Estimated by a model fitted to DFT

We ran ML-predicted r2SCAN+rVV10 on Fm-3m Tl2PtCl6(111) on P-3m1 La2O2S(0001) and found that its ideal work of separation is 0.6 J m-2.

We ran ML-predicted r2SCAN+rVV10 on SrSn (111) [Cmcm] grown on GaP (110) [F-43m] (remark: this method failed a lab check: work of separation) and found that its ideal work of separation is 1.08 J m-2.